Surrogate-model predictions

| Crystal | Functional | Remark | W_sep [J m⁻²] |
|---|---|---|---|
| Pm-3m Cu3Au(110)/Immm V3B4(001) junction | ML-predicted r²SCAN+rVV10 | - | 3.82 |
| Fm-3m HoS(100)/I41/amd YSi2(103) junction | ML-predicted r²SCAN+rVV10 | - | 1.19 |
| I4/mcm Pt3Ge(112) on I4/mcm Cr5B3(001) | ML-predicted r²SCAN+rVV10 | - | 4.75 |
| P63/mmc V2GaC(0001) on R-3m CsICl2(01-12) | ML-predicted r²SCAN+rVV10 | this method failed a lab check: work of separation | 2.81 |